Estimated by a model fitted to DFT

Q: What does ML-estimated HSE06 hybrid DFT give for F on O's site next to interstitial C in monoclinic HfO2 in P21/c (remark: shallow levels aren't counted)?
A: The (2-/-) thermodynamic transition level above the valence band edge is 4.76 eV.

Q: What does estimated HSE06 hybrid DFT give for diffusion of the Ca_Si-Vac_Si complex in 3C-silicon carbide (q=-4)?
A: The migration barrier is 4.18 eV.